These calculated values have been blurred a little, so none is exact

approximate HSE06 predicts that Mo migration by the interstitial mechanism in LaAlO3 in R-3c (rhombohedral, charge +2, unpaired electrons: 4) (remark: If the spin changes on the way, to 2 unpaired electrons, the barrier in r2SCAN could be as low as 0.89 eV; If the spin changes on the way, to 2 unpaired electrons, the barrier in HSE06 could be as low as 0.89 eV; If the spin changes on the way, to 0 unpaired electrons, the barrier in r2SCAN in the smaller cell could be as low as 1.03 eV; In r2SCAN, in the smaller cell, this record's own spin lies at only 1.24 eV at the highest saddle of the path with 0 unpaired electrons) has a migration barrier (in all three dimensions) of 2.33 eV.
approximate r2SCAN gives V$_\text{Ta}$-mediated Re$_\text{Ta}$ diffusion in WC-type TaN in P-6m2 a migration barrier (within the (0 0 1) plane) of 3.86 eV.
approximate r2SCAN gives As migration by the vacancy mechanism in SiC in F-43m (3C, on Si's site, paired with a vacancy of Si, charge 0, unpaired electrons: 1) a migration barrier (in all three dimensions) of 3.87 eV.
approximate HSE06 gives interstitial P diffusion in rutile SnO$_2$ in P4$_2$/mnm (q = +5) (remark: r2SCAN's barrier changed by +0.60 eV from the smaller supercell to the larger, so it may not be converged in the cell's size) a migration barrier (along [0 0 1]) of 1.61 eV.
approximate r2SCAN predicts that interstitial Pt diffusion in α-quartz SiO$_2$ in P3$_2$21 (q = 0) has a migration barrier (along [0 0 1]) of 0.73 eV.
approximate HSE06 predicts that interstitial Ru diffusion in GaP (q = +2) (remark: At the highest saddle the closed shell isn't the lowest electronic state; If the spin changes on the way, to 2 unpaired electrons, the barrier in r2SCAN in the smaller cell could be as low as 1.57 eV) has a migration barrier (in all three dimensions) of 2.11 eV.
approximate HSE06 gives Br migration by the interstitial mechanism in InGaAs2 in P-4m2 (ordered zinc-blende, charge -1) a migration barrier (within the (0 0 1) plane) of 0.69 eV.
approximate r2SCAN gives interstitial Cl diffusion in tetragonal SrTiO$_3$ in I4/mcm (q = +1) a migration barrier (in all three dimensions) of 1.75 eV.